Machine-learning estimates, not calculations

1. IGZO (InGaZnO4) (P2/m, no. 10), B dopant on an In site neighboring a La dopant on a Ga site, modeled as an ordered alloy: ML-estimated HSE (remark: shallow levels aren't counted) transition level ε(0/+1) measured from the VBM 0.63 eV
2. α-quartz GeO2 (P3121), Hf on Ge's site next to Sr on Ge's site: estimated HSE binding energy of the complex ((Hf_Ge–Sr_Ge)⁰ formed from Hf_Ge⁰ + Sr_Ge⁰, isolated defects minus complex) 0.91 eV
3. h-boron nitride, F dopant on a N site neighboring a H interstitial defect: ML-estimated HSE (remark: shallow levels aren't counted) transition level ε(0/+1) measured from the VBM 4.21 eV
4. Si2N2O (Cmc21), Ga on Si's site next to Zn on Si's site: ML-HSE binding energy of the complex ((Ga_Si–Zn_Si)⁰ formed from Ga_Si⁰ + Zn_Si⁰, isolated defects minus complex) 0.62 eV
5. cubic zinc selenide, As dopant on a Se site neighboring a Cl dopant on a Se site: ML-estimated HSE (remark: shallow levels aren't counted) transition level ε(0/+1) measured from the VBM 0.18 eV
6. wurtzite zinc oxide (P63mc, no. 186), Li dopant on a Zn site neighboring a Nb dopant on a Zn site: estimated HSE (remark: shallow levels aren't counted) transition level ε(+1/+2) measured from the VBM 1.98 eV
7. tetragonal rutile tin dioxide, F dopant on an O site neighboring a Si dopant on a Sn site: estimated HSE binding energy of the complex ((F_O–Si_Sn)⁺¹ formed from F_O⁺¹ + Si_Sn⁰, isolated defects minus complex) 0.43 eV
8. zinc-blende ZnS (F-43m), Ag on Zn's site next to Ge on Zn's site: ML-estimated HSE binding energy of the complex ((Ag_Zn–Ge_Zn)⁺¹ formed from Ag_Zn⁻¹ + Ge_Zn⁺², isolated defects minus complex) 0.96 eV
9. Si (Fd-3m), C migration by the interstitial mechanism, diamond-cubic, charge -2: ML-r²SCAN migration barrier 0.62 eV
10. α-aluminum oxide, Si dopant on an Al site neighboring a Ta dopant on an Al site: surrogate HSE (remark: shallow levels aren't counted) transition level ε(-3/-2) measured down from the CBM 0.47 eV
11. monoclinic zirconium dioxide, Li dopant on a Zr site neighboring a F interstitial defect: ML-predicted HSE binding energy of the complex ((Li_Zr–F_i)⁻⁴ formed from Li_Zr⁻³ + F_i⁻¹, isolated defects minus complex) -0.05 eV
12. bixbyite scandia, Mn_i diffusion, net charge +4: estimated r²SCAN migration barrier 1.9 eV